According to ML-r²SCAN and r²SCAN+rVV10, CaLaAgTe3 (P21/m) has an electronic dielectric constant of 8.1. At the ML-r2SCAN level, KYHf2N4 (R-3m) shows a clamped-ion permittivity ε_∞ computed with the r2SCAN functional of 6.60. At the ML-r2SCAN level, CaCd2Br6 (Pnnm) shows a clamped-ion permittivity ε_∞ computed with the r2SCAN functional of 3.62. According to ML-HSE06, La3In4AgSb2Te8 (Cmc21) has an electronic dielectric constant of 12.5. According to ML-r2SCAN, Ca3MoO6 (Ia-3) has a clamped-ion permittivity ε_∞ computed with the r2SCAN functional of 4.07. At the ML-HSE06 level, Ac7Al2Cr7Te12O12 (Pnma) shows an electronic dielectric constant of 7.79. According to ML-r2SCAN, Ga32O47S (C2) has an electronic dielectric constant of 3.84. According to ML-HSE06, Ba2Ta2O7 (Cmcm) has an electronic dielectric constant of 4.03. According to ML-r2SCAN, (SF6)(F2) (P-1) has a clamped-ion permittivity ε_∞ computed with the r2SCAN functional of 1.91. At the ML-r²SCAN+U and HSE06 level, Mn4Hg2SbAsS6N6 (P-1) shows an electronic dielectric constant of 6.18. At the ML-r2SCAN level, Cu23PdO24 (P-1) shows an electronic dielectric constant of 7.12. According to ML-r2SCAN, K5Ge2Se5 (P-1) has a clamped-ion permittivity ε_∞ computed with the r2SCAN functional of 4.26. At the ML-HSE06, on the structure from r²SCAN level, KAsP2O7 (C2/c) shows a high-frequency dielectric constant (HSE06) of 2.53. At the ML-r²SCAN+U and HSE06 level, Pa2NiInO6 (P1) shows an electronic dielectric constant of 5.41. According to ML-r2SCAN, Cs2Tl4MoW2O12 (Pna21) has an electronic dielectric constant of 3.49. At the ML-PBEsol+U level, BaCrF4 (I4/mcm) shows an electronic dielectric constant of 2.44. At the ML-HSE06 level, Li4ZnTeO6 (C2) shows an electronic dielectric constant of 3.26. At the ML-B3LYP level, Ho5O6(BO3) (Cmc21) shows an electronic dielectric constant of 3.43. According to ML-HSE06, NaAlTi3O8 (Cm) has an electronic dielectric constant of 4.24. At the ML-r2SCAN level, LiCuSe (P4/nmm) shows an electronic dielectric constant of 7.37. According to ML-r2SCAN, InNb3O8 (P-1) has a clamped-ion permittivity ε_∞ computed with the r2SCAN functional of 5.53. According to ML-HSE06, Y5Ru2O12 (C2/m) has an electronic dielectric constant of 5.04. According to ML-HSE06, Ag4La2O5 (Pnna) has an electronic dielectric constant of 4.97. According to ML-r2SCAN, Be4ZrN4 (C2/c) has an electronic dielectric constant of 6.02.